Machine-learning estimates, not calculations

3C-silicon carbide (space group F-43m, cubic), substitutional Cl on the C site complexed with substitutional Ga on the C site; ML-predicted DFT-HSE06 (remark: shallow levels aren't counted); trap depth Ec − Et (2+/+): 0.44 eV